Ca2Mn10Al2Si3Ir in Fddd; ML-DFT-r2SCAN; predicted VBM–CBM gap 0.00 eV
BiSc2WO8 in Cmmm; ML-DFT-r2SCAN; predicted VBM–CBM gap 0.00 eV
Hf2Zr2Al9Ru2 in R32; ML-DFT-r2SCAN; predicted VBM–CBM gap 0.00 eV
Pd5Pt7 in C2/m; ML-DFT-r2SCAN; predicted VBM–CBM gap 0.00 eV
Ag2YRhSe4 in P-3m1; ML-r2SCANh; predicted VBM–CBM gap 1.16 eV
P8Cr7Se20 in R3m; ML-r2SCAN+rVV10; predicted VBM–CBM gap 0.08 eV
LaNi6B4 in P-6m2; ML-DFT-r2SCAN; predicted VBM–CBM gap 0.00 eV
Mg3NiGe8O12 in I4/mmm; ML-r2SCAN+rVV10; predicted VBM–CBM gap 0.88 eV